compound  symmetry  case  theory  remark  result
monoclinic GeSc₂Te₄  C2/m, monoclinic  zirconium atom occupying a scandium lattice site (Zr_Sc)  an ML model of the study of a defect (r2SCAN+rVV10, against HSE06's band edges)  further charges may be stable  formation energy of the defect with the Fermi level at mid-gap, under growth conditions that favour it 0.42 eV
tetragonal Ba₄In₂Se₅Te₂  P4/mbm, tetragonal  tin atom occupying an indium lattice site (Sn_In)  an ML model of the study of a defect (r2SCAN+rVV10, against HSE06's band edges)  further charges may be stable  formation energy of the defect with the Fermi level at mid-gap, under growth conditions that favour it 0.47 eV
tetragonal BInP₂  P4̄m2, tetragonal  indium monovacancy (V_In), at the allowed chemical potentials that minimize its formation energy  ML-r2SCAN with HSE06 band edges  further charges may be stable  energy of defect formation with the Fermi level at the gap centre 2.45 eV
cubic SSe₃Zn₄  P4̄3m, cubic  cobalt atom occupying a sulfur lattice site (Co_S), at the allowed chemical potentials that minimize its formation energy  ML-r2SCAN with HSE06 band edges  further charges may be stable  energy of defect formation with the Fermi level at the gap centre 2.20 eV
tetragonal double perovskite GaO₆SbSr₂  -  carbon atom occupying an antimony lattice site (C_Sb), at the allowed chemical potentials that minimize its formation energy  ML-r2SCAN with HSE06 band edges  further charges may be stable  energy of defect formation with the Fermi level at the gap centre 3.67 eV
tetragonal O₄ScTa  I4₁/a, tetragonal  tantalum-on-oxygen antisite (Ta_O)  an ML model of the study of a defect (r2SCAN, against HSE06's band edges)  further charges may be stable  formation energy of the defect with the Fermi level at mid-gap, under growth conditions that favour it 1.83 eV
cubic S₂Sn  Fd3̄m, cubic  lithium interstitial (Liᵢ)  an ML model of the study of a defect (r2SCAN, against HSE06's band edges)  further charges may be stable  formation energy of the defect with the Fermi level at mid-gap, under growth conditions that favour it -0.68 eV
orthorhombic Pt₃Se₈Ta₂  Pbam, orthorhombic  titanium atom occupying a tantalum lattice site (Ti_Ta), at the allowed chemical potentials that minimize its formation energy  ML-r2SCAN with HSE06 band edges  further charges may be stable  energy of defect formation with the Fermi level at the gap centre 0.37 eV